Task: estimate the ML-r²SCAN+rVV10 result for C12H12BeCl2B6 (1 1 -1) [P-1] (from the bulk band edges).
Answer: VBM depth below vacuum 5.9 eV

Task: estimate the ML-HSE result for a (1 0 3) slab of Cs3AuSi4 (cesium gold silicide) [Pmmn] (from the bulk band edges).
Answer: VBM depth below vacuum 2.4 eV

Q: What does ML-r²SCAN give for a (0 0 1) slab of Ga4HfO8 (gallium hafnium oxide) [C2/m] (from the bulk band edges)?
A: The VBM depth below vacuum is 8.4 eV.

Task: estimate the ML-HSE result for the (101) surface of Tl2(SO4)(TeO3)2 [C2/c] (from the bulk band edges).
Answer: VBM depth below vacuum 7.6 eV

Task: estimate the ML-HSE result for Ba2H2S (0001) [P-3m1] (from the bulk band edges).
Answer: VBM depth below vacuum 4.7 eV

Q: What does ML-HSE give for the (100) surface of NaLa2GaS5 [Cmc21] (from the bulk band edges)?
A: The VBM depth below vacuum is 5.6 eV.

Task: estimate the ML-HSE result for KLiPaNbO6 (1 1 2) [P4mm] (from the bulk band edges).
Answer: VBM depth below vacuum 7.2 eV

Task: estimate the ML-r²SCAN result for Gd3Sb5O17 (1 0 0) [Pmmn] (from the bulk band edges).
Answer: VBM depth below vacuum 7.2 eV

Q: What does ML-HSE give for a (10-10) slab of YCu3Sc2S6 (yttrium copper scandium sulfide) [P31m] (from the bulk band edges)?
A: The VBM depth below vacuum is 5.8 eV.

Task: estimate the ML-HSE result for C5Cu6N3NaO7 (0 0 1) [P21/m] (from the bulk band edges).
Answer: VBM depth below vacuum 5.7 eV

Q: What does ML-r²SCAN give for ordered Ge0.75Si0.25O2 (10-12) [P3221] (from the bulk band edges)?
A: The VBM depth below vacuum is 9.1 eV.

Q: What does ML-r²SCAN give for Zn2OSe (0 1 0) [Pmmn] (from the bulk band edges)?
A: The VBM depth below vacuum is 5.6 eV.

Q: What does ML-r²SCAN+U give for a (1 3 3) slab of SnWF6 (tin tungsten fluoride) [C2/c] (from the bulk band edges)?
A: The VBM depth below vacuum is 6.5 eV.

Q: What does ML-HSE give for barium zincate (1 5 0) [Cmcm] (from the bulk band edges)?
A: The VBM depth below vacuum is 4.8 eV.

Task: estimate the ML-r²SCAN+rVV10 result for a (0 1 0) slab of AgBeInSe3 (silver beryllium indium selenide) [Cm] (from the bulk band edges).
Answer: VBM depth below vacuum 5.3 eV

Task: estimate the ML-r²SCAN result for Be2Al6SiO13 (1 0 -2) [P21] (from the bulk band edges).
Answer: VBM depth below vacuum 7.9 eV

Task: estimate the ML-HSE result for the (110) surface of ScNbCo2Bi2 [Pmn21] (from the bulk band edges).
Answer: VBM depth below vacuum 4.2 eV

Q: What does ML-HSE give for the (010) surface of Sr2Ta2O7 [Cmc21] (from the bulk band edges)?
A: The VBM depth below vacuum is 7.6 eV.

Q: What does ML-r²SCAN+U give for the (110) surface of Sr3WO6 [P43] (from the bulk band edges)?
A: The VBM depth below vacuum is 4.8 eV.

Task: estimate the ML-r²SCAN result for a (0 0 1) slab of Bi3ScTa12O36 (bismuth scandium tantalum oxide) [Pm] (from the bulk band edges).
Answer: VBM depth below vacuum 7.0 eV

Q: What does ML-HSE give for the (1-11) surface of CoSc5Nb6O24 [P-1] (from the bulk band edges)?
A: The VBM depth below vacuum is 8.2 eV.

Task: estimate the ML-r²SCAN+U result for Na3Gd(BO3)2 (0 0 1) [P21/c] (from the bulk band edges).
Answer: VBM depth below vacuum 4.6 eV

Q: What does ML-r²SCAN give for C6H5Cl2NO (1 0 -2) [P21/c] (from the bulk band edges)?
A: The VBM depth below vacuum is 5.8 eV.

Q: What does ML-r²SCAN give for the (010) surface of SrZn3S3O [P21] (from the bulk band edges)?
A: The VBM depth below vacuum is 5.8 eV.

Q: What does ML-r²SCAN give for SrAgSeF (1 0 1) [P4/nmm] (from the bulk band edges)?
A: The VBM depth below vacuum is 4.5 eV.

Q: What does ML-HSE give for C14H8N2Se (1 1 -1) [P21] (from the bulk band edges)?
A: The VBM depth below vacuum is 5.8 eV.

Q: What does ML-r²SCAN+rVV10 give for a (1 0 0) slab of Ca2InAlSe5 (calcium indium aluminum selenide) [Cmc21] (from the bulk band edges)?
A: The VBM depth below vacuum is 5.6 eV.

Task: estimate the ML-r²SCAN+rVV10 result for a (1 0 0) slab of SrBe2Bi2 intermetallic [I4/m] (from the bulk band edges).
Answer: VBM depth below vacuum 3.7 eV

Task: estimate the ML-r²SCAN result for the (100) surface of Y2(CN2)3 [C2/m] (from the bulk band edges).
Answer: VBM depth below vacuum 5.7 eV

Q: What does ML-r²SCAN give for scheelite hafnium germanate (1 0 1) (from the bulk band edges)?
A: The VBM depth below vacuum is 7.2 eV.

Task: estimate the ML-HSE result for a (0 1 1) slab of CsAl2Ti2F15 (cesium aluminum titanium fluoride) [C2] (from the bulk band edges).
Answer: VBM depth below vacuum 11.7 eV

Q: What does ML-r²SCAN give for the (10-1) surface of CsKUF6 [P21] (from the bulk band edges)?
A: The VBM depth below vacuum is 4.2 eV.